Within ML-r2SCAN meta-GGA, magnesium titanium trioxide in R3c is found to have a normal-incidence reflectance below the band gap of 0.14.
Within ML-HSE06 hybrid DFT, Ba2SrO3 in Fddd is found to have a normal-incidence reflectance below the band gap of 0.10.